Surrogate-model predictions

With ML-estimated r2SCAN+rVV10, we obtain for I4/mmm VNi3(101) on Fm-3m Cu(111) a work per unit area to separate the interface into two free surfaces of 4.02 J/m^2.
With ML-estimated r2SCAN+rVV10, we obtain for CoGa$_3$(111) grown on vanadium monoboride (010) a work per unit area to separate the interface into two free surfaces of 3.69 J/m^2.